# Surrogate-model predictions (not simulated directly)

Compound & Space group & System & Theory & Remark & Result \\
\hline
amorphous La47As32Al21 oxide & - & - & an ML model of a learned potential & - & ρ$_{mass}$ 4.96 g/cm3 \\
TiMo$_{6}$Se$_{8}$ & No. 148 & - & ML-DFT (r2SCAN) & - & formation energy -0.68 eV atom⁻¹ \\
SnSiO$_{4}$ & No. 65 & Si$_\text{i}$ defect & ML-r2SCAN with HSE06 band edges & further charges may be stable & trap level E$_{t}$ − E$_{v}$ (+1/0) 3.69 eV \\
amorphous La1S1.09N0.27 on GaN & - & - & ML-r2SCAN with hybrid band edges & a learned potential made the glass; this method failed a lab check & electron barrier height 0.79 eV \\
Hg$_{3}$ScS$_{2}$Cl$_{6}$ & No. 12 & - & ML-r2SCAN+rVV10 & - & CBM effective mass 4.6 m₀ \\
RhO$_{2}$/Si(110) interface & - & - & ML-r2SCAN with HSE06 band edges & this method failed a lab check & Φ$_{Bn}$ 0.57 eV \\
SbZr/a-HfO$_{2}$ gate stack, interfacial oxygen 2 nm⁻² & - & - & ML-DFT (r2SCAN) & a learned potential made the glass & unrelaxed work of separation 2.70 J m-2 \\
KRbV$_{2}$Cr$_{2}$P$_{2}$O$_{14}$ & No. 13 & - & ML-DFT (r2SCAN) & - & predicted bandgap 1.41 eV \\
cubic Rh(100) grown on rhombohedral MgTiO$_{3}$(0001) & - & - & ML-r2SCAN+rVV10 & this method failed a lab check & interfacial work of separation 1.18 J m-2 \\
Sc3SeN & Pm-3m & (221) surface & ML-DFT (r2SCAN) & - & surface energy γ 0.94 J m-2 \\
Ca3Y on amorphous Al2O3 & - & - & ML-DFT (r2SCAN) & a learned potential made the glass & unrelaxed work of separation 3.16 J m-2 \\
SnTi/a-HfO$_{2}$ gate stack & - & - & ML-DFT (r2SCAN) & a learned potential made the glass; this method failed a lab check & effective metal work function 3.77 eV \\
Fm-3m NdSe(100) on F-43m SiC(110) & - & - & ML-r2SCAN+rVV10 with HSE06 band edges & this method failed a lab check; 4f levels left out & Φ$_{Bn}$ 0.78 eV \\
Ga$_{2}$SiN$_{4}$(10$\bar{1}$0) surface & No. 148 & - & ML-DFT (r2SCAN) & - & ionisation energy 5.38 eV \\
KTa$_{0.5}$Nb$_{0.5}$O$_{3}$/NaTaO$_{3}$ heterojunction, coherently strained to (001)-oriented YInO$_{3}$ & - & - & an ML model of a dielectric-dependent hybrid + spin-orbit coupling & this method failed a lab check & valence band offset E$_{v}$(KTa$_{0.5}$Nb$_{0.5}$O$_{3}$) − E$_{v}$(NaTaO$_{3}$) 0.14 eV \\
Lu$_{2}$Y$_{2}$C$_{3}$(110) surface & No. 82 & - & ML-r2SCAN+rVV10 & - & ionisation energy 3.12 eV \\
Sm/c-BN(110) interface & - & - & ML-DFT (r2SCAN) & - & interfacial energy 1.48 J m-2 \\
amorphous Al51Si35Ti14 oxynitride with 27% N & - & - & ML-hybrid DFT (HSE06) & a learned potential made the glass & predicted E$_{g}$ including tail states 3.32 eV \\
amorphous Hf63Al23Si11Ti3 oxide & - & - & ML-r2SCAN+rVV10 & a learned potential made the glass & mass density ρ$_{m}$ 7.35 g/cm3 \\
ThTa$_{2}$O$_{7}$ & No. 63 & - & ML-DFT (r2SCAN) & - & CBM effective mass 1.04 m₀ \\
PuAs & No. 225 & - & ML-DFT (PBEsol) & - & electron-phonon resistivity at 300 K 45.5 μΩ cm \\
InAs/CdSSe (25% Se) heterojunction, coherently strained to (110)-oriented InP & - & - & ML-HSE06 + spin-orbit coupling & this method failed a lab check & conduction band offset E$_{c}$(CdS$_{0.75}$Se$_{0.25}$) − E$_{c}$(InAs) 0.16 eV \\
cubic KMgH$_{3}$(100) on top of cubic Ge(110), coincidence cell 3 & - & - & ML-r2SCAN+rVV10 with HSE06 band edges & - & valence band offset E$_{v}$(KMgH$_{3}$) − E$_{v}$(Ge) -1.99 eV \\
orthorhombic PbBi$_{2}$S$_{4}$(001) on top of cubic InP(100) & - & - & ML-r2SCAN+rVV10 with HSE06 band edges & - & valence band offset E$_{v}$(PbBi$_{2}$S$_{4}$) − E$_{v}$(InP) -0.67 eV \\